Estimated by a model fitted to DFT

We ran surrogate HSE06 on Br at a site normally held by N directly beside F at an interstitial site in wurtzite GaN and found that its neutral-state association energy is 3.32 eV.

When the first-neighbour pair formed by K substituting for Ge and one N atom in place of a host O atom in quartz-type GeO2 is calculated with ML-predicted HSE06, the binding energy (positive if they attract) (between neutral defects) is 3.25 eV.

We ran ML-HSE06 on the Be_Zr-P_O complex in baddeleyite (ZrO2) and found that its energy gain upon Be_Zr(0) + P_O(+5) → Be_Zr–P_O(+5) is 5.42 eV.

We ran ML-HSE06 on fluorine on the arsenic site paired with a carbon interstitial in zinc-blende GaAs (F-43m) and found that its binding energy (positive if they attract) (between neutral defects) is 2.04 eV.

We ran ML-predicted HSE06 on a complex of Si at a N site and an O interstitial in 2H-AlN and found that its binding energy for Si_N(-1) + O_i(-2) → Si_N–O_i(-3) is -0.46 eV.

We ran ML-predicted HSE06 on a nearest-neighbor pair of interstitial Cr and Sb replacing a Si atom in 4H-SiC and found that its energy lowering upon pairing, Sb_Si(+1) + Cr_i(0) → Sb_Si–Cr_i(+1) is 0.17 eV.

When C on Sn's site next to N on O's site in rutile SnO2 is calculated with surrogate HSE06, the binding energy of the pair in charge state +5 is 3 eV.

We ran surrogate HSE06 on a complex of a Fe atom at an interstitial site and an extra, interstitial K atom in monoclinic HfO2 and found that its binding energy (attraction positive) for Fe_i(+4) + K_i(+1) → Fe_i–K_i(+5) is -0.61 eV.

When the first-neighbour pair formed by substitutional Y on the In site and one Re atom in place of a host In atom in bixbyite In2O3 is calculated with ML-estimated HSE06, the association energy for Re_In(+4) + Y_In(0) → Re_In–Y_In(+4) is 0.05 eV.

We ran estimated HSE06 on a single Li interstitial immediately neighbouring one H atom in an interstitial position in B4 ZnO and found that its fixed-charge binding energy for H_i(+1) + Li_i(+1) + 2 e⁻ → H_i–Li_i(0) is -0.32 eV.

When the Ga_i-Mn_i complex in β-Ga2O3 (C2/m) is calculated with surrogate HSE06, the neutral complex dissociation energy is 0.56 eV.

We ran surrogate HSE06 on a single N interstitial and Co at an interstitial site side by side in diamond (C) and found that its binding energy in the neutral charge state is 3.99 eV.

When the In_Ge substitutional defect and the Te-on-Ge substitution side by side in diamond-cubic Ge (Fd-3m) is calculated with surrogate HSE06, the neutral-state association energy is 1.63 eV.

We ran ML-estimated HSE06 on S substituting for Si adjacent to one Mg atom in place of a host Si atom in silicon and found that its pair binding energy at total charge 0 is 2.73 eV.

When As on O's site next to Hf on Si's site in low quartz (SiO2) is calculated with surrogate HSE06, the defect-pair binding energy for As_O(+1) + Hf_Si(0) → As_O–Hf_Si(+1) is 0.88 eV.

We ran ML-HSE06 on a complex of Lu replacing an Al atom and a V_O vacancy in θ-Al2O3 and found that its complex binding energy with E_F at the conduction band's bottom is 0.96 eV.

We ran estimated HSE06 on the S-on-Sb substitution directly beside the Y-on-Ga substitution in zinc-blende GaSb and found that its binding energy (positive if they attract) (Fermi level at mid-gap) is 0.55 eV.

We ran estimated HSE06 on N on O's site next to Si on O's site in HfZrO4 (Pc) (an ordered alloy) and found that its binding energy of the pair in charge state -1 is 1.07 eV.

When I on As's site next to a vacancy of As in zinc-blende AlAs is calculated with ML-estimated HSE06, the binding energy (positive if they attract) (Fermi level at the valence band's top) is -0.86 eV.

We ran surrogate HSE06 on Al occupying one W site as a nearest neighbour of Ta substituting for W in bulk 2H-WSe2 and found that its charge-conserving binding energy for Al_W(-2) + Ta_W(-1) → Al_W–Ta_W(-3) is -0.89 eV.

When K substituting for Ga next to the Re_Ga substitutional defect in InGaZnO4 (P2/m) (an ordered alloy) is calculated with ML-HSE06, the binding energy of the neutral pair is 4.37 eV.

We ran ML-estimated HSE06 on interstitial Be next to interstitial K in Cu2O (Pn-3m) and found that its energy released by the reaction Be_i(0) + K_i(+1) → Be_i–K_i(+1) is 0.18 eV.

When Ti substituting for Mg as a nearest neighbour of Cd occupying one Mg site in MgO (Fm-3m) is calculated with ML-estimated HSE06, the pair binding energy at total charge +3 is -0.7 eV.

We ran ML-predicted HSE06 on C on F's site next to Ga on Ca's site in fluorite CaF2 and found that its binding energy (positive if they attract) (between neutral defects) is 4.92 eV.